These calculated values have been blurred a little, so none is exact

We ran approximate r2SCAN on Nb migration by the vacancy mechanism in NiSi in Pnma (orthorhombic, on Ni's site, paired with a vacancy of Ni) and found that its rate-limiting migration barrier (along [0 1 0]) is 2.63 eV.

When N_P–V_P pair [-1] in GaP in F-43m (zinc-blende) is calculated with approximate HSE06, the migration enthalpy (in all three dimensions) is 1.99 eV.

When interstitially diffusing Zn [+2] in AlN in P63mc (wurtzite) is calculated with approximate r2SCAN, the migration enthalpy (within the (0 0 1) plane) is 0.33 eV.

When migration of interstitial Ge in ZnSe in F-43m (zinc-blende, charge 0) is calculated with approximate r2SCAN, the diffusion barrier (in all three dimensions) is 0.58 eV.

When the interstitial H atom in WC-type TaN is calculated with approximate r2SCAN, the long-range migration barrier (along [0 0 1]) is 1.99 eV.

When Sn_Al with a neighbouring V_Al in the -2 charge state in α-Al2O3 is calculated with approximate r2SCAN (remark: 1 of the search's elastic bands or relaxations gave no result, which could hide a lower path), the kinetic barrier to long-range diffusion (within the (0 0 1) plane) is 1.99 eV.

When the interstitial Pd atom in charge state 0 in ZnO in P63mc (wurtzite) is calculated with approximate HSE06, the activation energy for migration (in all three dimensions) is 0.98 eV.

We ran approximate HSE06 on diffusing F interstitials in the -1 charge state in Y2O3 in Ia-3 (bixbyite) and found that its hopping barrier for long-range diffusion (in all three dimensions) is 1.83 eV.